Estimates for ideal, clean interfaces

Q: What does ML-estimated r²SCAN+rVV10 give for C2/m Ni3Sn4(20-1) on I4/mmm XeF2(101) (remark: this method failed a lab check: work of separation)?
A: The W_sep is 2.05 J/m^2.

Q: What does ML-estimated r²SCAN+rVV10 give for Mo(100)/SrMg₂As₂(0001) (remark: this method failed a lab check: work of separation)?
A: The W_sep is 2.32 J/m^2.

Q: What does ML-estimated r²SCAN+rVV10 give for CdTe(110)/LaScO₃(001)?
A: The W_sep is 0.68 J/m^2.

Q: What does ML-estimated r²SCAN+rVV10 give for P63/mmc Ru(0001) on P-3m1 Ge2Sb2Te5(0001) (remark: this method failed a lab check: work of separation)?
A: The W_sep is 2.03 J/m^2.

Q: What does ML-estimated r²SCAN+rVV10 give for R-3m Ge4As2Te7(0001) on R-3 SbI3(0001)?
A: The W_sep is 0.27 J/m^2.

Task: estimate the ML-estimated r²SCAN+rVV10 result for CuAu₃(110)/WB(001).
Answer: W_sep 2.83 J/m^2

Task: estimate the ML-estimated r²SCAN+rVV10 result for Pm-3m VIr3(110) on Pm-3m Cu3Au(100).
Answer: W_sep 4.08 J/m^2

Task: estimate the ML-estimated r²SCAN+rVV10 result for Pt(100)/BiI₃(011̄2) (remark: this method failed a lab check: work of separation).
Answer: W_sep 1.7 J/m^2

Task: estimate the ML-estimated r²SCAN+rVV10 result for Pd₂Ge(101̄0)/Fe(110).
Answer: W_sep 3.67 J/m^2

Task: estimate the ML-estimated r²SCAN+rVV10 result for MnPt(110)/Ta(110).
Answer: W_sep 4.71 J/m^2

Q: What does ML-estimated r²SCAN+rVV10 give for LaSn₃(100)/NdSe(100)?
A: The W_sep is 1.24 J/m^2.

Task: estimate the ML-estimated r²SCAN+rVV10 result for CdZnTe₂(100) [zincblende (110)]/SrNb₂O₆(010).
Answer: W_sep 0.41 J/m^2